| Formula | Theory | Result |
|---|---|---|
| Cmc21 Sr2Nb2O7(010) on R-3m KLuS2(0001) | ML-r2SCAN+rVV10 with HSE06 band edges | conduction band offset of Sr₂Nb₂O₇ with respect to KLuS₂ -2.58 eV |
| magnesium iodide (0001) [P3̄m1]/tellurium dioxide (100) [P4₁2₁2] heterostructure | ML-r2SCAN+rVV10 with HSE06 band edges | conduction band offset of MgI₂ with respect to TeO₂ -0.22 eV |
| zinc orthostannate (101) [Imma] [spinel (111)]/barium zirconate (100) [Pm3̄m] heterostructure | ML-r2SCAN+rVV10 with HSE06 band edges | conduction band offset of Zn₂SnO₄ with respect to BaZrO₃ -1.69 eV |
| P-4m2 AlInP2(100) [zincblende (110)] on P63/m Si3N4(10-10), fit 2 | ML-r2SCAN+rVV10 with HSE06 band edges | conduction band offset of AlInP₂ with respect to Si₃N₄ -2.49 eV |